Properties predicted by machine learning for materials that may not exist (not first-principles results)

Formula, Functional, Remark, Formation energy [eV/atom]
amorphous Zr48Al30B22 oxynitride with 17% N, ML-r2SCAN+rVV10, a learned potential made the glass, -2.94
a-Al60H29N11 (ρ = 2.341 g/cm³), ML-r2SCAN+rVV10, a learned potential made the glass, -0.17